Machine-learning estimates, not calculations

Ta3Al2C(110)/AlAs(110) interface
functional: ML-predicted r²SCAN+rVV10
remark: this method failed a lab check: work of separation
work of separation: 2.19 J/m²

NbB(010)/NbO(100) interface
functional: ML-predicted r²SCAN+rVV10
work of separation: 4.12 J/m²

LiC(011)/ZnF2(100) interface
functional: ML-predicted r²SCAN+rVV10
work of separation: 0.74 J/m²

Cd(0001) on top of YOF(0001)
functional: ML-predicted r²SCAN+rVV10
remark: this method failed a lab check: a work of adhesion's change between two substrates
work of separation: 0.38 J/m²

MgPd(110)/NdBO3(100) interface
functional: ML-predicted r²SCAN+rVV10
remark: this method failed a lab check: work of separation
work of separation: 1.07 J/m²

P63/mmc Cr2AlC(10-10) on P63/mmc AgAlO2(10-10)
functional: ML-predicted r²SCAN+rVV10
remark: this method failed a lab check: work of separation
work of separation: 1.37 J/m²

LaCuO3(11-20)/Pd3B(001) interface
functional: ML-predicted r²SCAN+rVV10
work of separation: 2.49 J/m²

CuGaSe2(110)/LiZnP(110) interface
functional: ML-predicted r²SCAN+rVV10
work of separation: 1.33 J/m²

Cr(110)/Ca2Ta2O7(110) interface
functional: ML-predicted r²SCAN+rVV10
remark: this method failed a lab check: work of separation
work of separation: 1.02 J/m²

P6/mmm ThIr5(10-10) on Pnma CuSbS2(001)
functional: ML-predicted r²SCAN+rVV10
remark: this method failed a lab check: work of separation
work of separation: 2.43 J/m²

Al(001) on top of Nb2C(01−12)
functional: ML-predicted r²SCAN+rVV10
remark: this method has passed no lab check, and failed one on pairs that react
work of separation: 3.15 J/m²

Fm-3m Cu(110) on P-3m1 TiSe2(0001)
functional: ML-predicted r²SCAN+rVV10
work of separation: 1.35 J/m²

MoP(10-11)/TiSi2(001) [Fddd] interface
functional: ML-predicted r²SCAN+rVV10
work of separation: 3.97 J/m²

Y2BiO2(001)/V3B4(001) interface
functional: ML-predicted r²SCAN+rVV10
work of separation: 2.55 J/m²

Cu3Au(111) on top of HfN(110)
functional: ML-predicted r²SCAN+rVV10
remark: this method has passed no lab check, and failed one on pairs that react
work of separation: 3.07 J/m²

Bi2O2Se(103)/Li2S(110) interface
functional: ML-predicted r²SCAN+rVV10
work of separation: 0.67 J/m²

YMg(110)/Pt3Ge(211) interface
functional: ML-predicted r²SCAN+rVV10
work of separation: 4.12 J/m²

NaN3(01-12)/SiS2(110) interface
functional: ML-predicted r²SCAN+rVV10
work of separation: 0.2 J/m²

R-3c Ni3C(01-12) on I-42d SiO2(101)
functional: ML-predicted r²SCAN+rVV10
remark: this method failed a lab check: work of separation
work of separation: 2.29 J/m²

Pnma YCuS2(001) on Fm-3m Cs2TeBr6(111)
functional: ML-predicted r²SCAN+rVV10
work of separation: 0.33 J/m²

ScS(100)/YB4(001) interface
functional: ML-predicted r²SCAN+rVV10
work of separation: 3.14 J/m²

Ir4Si5(100)/RuAl(111) interface
functional: ML-predicted r²SCAN+rVV10
work of separation: 4.59 J/m²

HfSi2(010)/Ag2O3(010) interface
functional: ML-predicted r²SCAN+rVV10
remark: this method failed a lab check: work of separation
work of separation: 9.98 J/m²

TiSe(10-10)/Li2Te(110) interface
functional: ML-predicted r²SCAN+rVV10
remark: this method failed a lab check: work of separation
work of separation: 0.77 J/m²